A B substitutional on P in orthorhombic Al₅P₃Te₃ (space group Pmm2, #25) (growth conditions giving the lowest defect formation energy) was studied in ML-r2SCAN with HSE06 band edges (remark: further charges may be stable), where its formation energy ΔEf with the Fermi level at the center of the bandgap equals 1.53 eV.

The neutral Pt vacancy in cubic KPtBi (space group P2₁3, #198) (at the Pt-rich extreme) was studied in ML-DFT (r2SCAN), where its E_form equals 0.83 eV.

B₀.₇₈Y₀.₁₂Hf₀.₁O₀.₇₁N₀.₅₆ glass was studied in ML-DFT (r2SCAN) (remark: a learned potential made the glass), where its dielectric constant κ (static) equals 8.1.

Within ML-r2SCANh, orthorhombic strontium indate (space group Pna2₁, #33) is found to have an optical dielectric constant of 3.91.

a stack with a mixed oxide of lutetium (75%) and praseodymium (25%) between amorphous SiO₂ and amorphous HfO₂ was studied in ML-DFT (r2SCAN) (remark: a learned potential made the glass; this method failed a lab check; the HfO2 is largely crystalline), where its shift in threshold voltage equals -0.337 V.

rhombohedral Ti₈NbB₁₈ (space group R-3m, #166) was studied in ML-DFT (r2SCAN), where its elastic shear modulus equals 249 GPa.

Within ML-r2SCAN+rVV10 with HSE06 band edges, a cubic ZnS(110)/Rb₂Se₃(110) junction is found to have a VBO (film relative to the substrate) of -1.13 eV.

a stack with a mixed oxide of aluminum (75%) and molybdenum (25%) between amorphous SiO₂ and amorphous HfO₂ was studied in ML-DFT (r2SCAN) (remark: a learned potential made the glass; this method failed a lab check; the HfO2 is largely crystalline), where its shift in threshold voltage equals 0.130 V.